Ca6Ag5In (space group Cmmm), Ca and Ag on each other's sites, charge: 0; ML-r2SCAN meta-GGA; antisite pair formation energy (nearby sites): 1.06 eV
RbTlSe3 (space group #36), Tl_Se–Se_Tl double antisite, charge: 0; ML-r²SCAN+rVV10; antisite pair formation energy (nearby sites): 1.63 eV
Sc5Sn2 (space group #15), Sc_Sn–Sn_Sc double antisite, charge: 0; ML-r2SCAN meta-GGA; antisite pair formation energy (nearby sites): 2.19 eV
Y6RuBi2 (space group #189), Ru_Y–Y_Ru double antisite, charge: 0; ML-r2SCAN meta-GGA; antisite pair formation energy (nearby sites): 3.77 eV
Ca3Mg4SeS6 (space group #160), Mg_Se–Se_Mg double antisite, charge: 0; ML-r²SCAN+rVV10; antisite pair formation energy (nearby sites): 7.23 eV
PtZn5 (space group #182), Zn_Pt–Pt_Zn double antisite, charge: 0; ML-r2SCAN meta-GGA; antisite pair formation energy (nearby sites): 0.63 eV
Cu6SiWS8 (space group F-43m), Cu and Si on each other's sites, charge: 0; ML-r2SCAN meta-GGA; antisite pair formation energy (nearby sites): 2.81 eV
Nb4Al6FeAu (space group P2/m), Al and Nb on each other's sites, charge: 0; ML-r2SCAN meta-GGA; antisite pair formation energy (nearby sites): 1.28 eV
Mg14NiCoO16 (space group #47), Mg_Ni–Ni_Mg double antisite, charge: 0; ML-r2SCAN meta-GGA; antisite pair formation energy (nearby sites): -0.11 eV
BiAsSe3 (space group #62), As_Bi–Bi_As double antisite, charge: 0; ML-r²SCAN+rVV10; antisite pair formation energy (nearby sites): 0.18 eV
Ca2Rh3P (space group #166), Rh_Ca–Ca_Rh double antisite, charge: 0; ML-r2SCAN meta-GGA; antisite pair formation energy (nearby sites): 2.92 eV
RbB6 (space group Pm-3m), Rb and B on each other's sites, charge: 0; ML-r2SCAN meta-GGA; antisite pair formation energy (nearby sites): 8.74 eV
NbV3(PO4)6 (space group #1), paired V-on-P and P-on-V antisites, charge: 0; ML-r²SCAN+U; antisite pair formation energy (nearby sites): 0.69 eV
Cu17Ge2 (space group #166), Cu_Ge–Ge_Cu double antisite, charge: 0; ML-r2SCAN meta-GGA; antisite pair formation energy (nearby sites): 0.10 eV
HfCuSn2 (space group P4/nmm), Cu and Sn on each other's sites, charge: 0; ML-r2SCAN meta-GGA; antisite pair formation energy (nearby sites): 1.35 eV
YZrPt2 (space group #99), Y_Zr–Zr_Y double antisite, charge: 0; ML-r2SCAN meta-GGA; antisite pair formation energy (nearby sites): 0.17 eV
Ta4CoC2 (space group #164), Co_C–C_Co double antisite, charge: 0; ML-r2SCAN meta-GGA; antisite pair formation energy (nearby sites): 2.84 eV
Mn3Ge (space group #221), Ge_Mn–Mn_Ge double antisite, charge: 0; ML-r2SCAN meta-GGA; antisite pair formation energy (nearby sites): 1.23 eV
Au3Bi5Sb (space group P31m), Au and Sb on each other's sites, charge: 0; ML-r2SCAN meta-GGA; antisite pair formation energy (nearby sites): 0.49 eV
GaTa4Se8 (space group #216), Ga_Ta–Ta_Ga double antisite, charge: 0; ML-r2SCAN meta-GGA; antisite pair formation energy (nearby sites): 2.48 eV
ZnPdO3 (space group C2/m), Pd and Zn on each other's sites, charge: 0; ML-r2SCAN meta-GGA; antisite pair formation energy (nearby sites): 1.45 eV
CaPdSi3 (space group #107), Si_Pd–Pd_Si double antisite, charge: 0; ML-r2SCAN meta-GGA; antisite pair formation energy (nearby sites): 0.62 eV
GaNiSi (space group #62), Ni_Si–Si_Ni double antisite, charge: 0; ML-r2SCAN meta-GGA; antisite pair formation energy (nearby sites): 1.77 eV
Ti3GaC (space group #221), Ga_Ti–Ti_Ga double antisite, charge: 0; ML-r2SCAN meta-GGA; antisite pair formation energy (nearby sites): 3.49 eV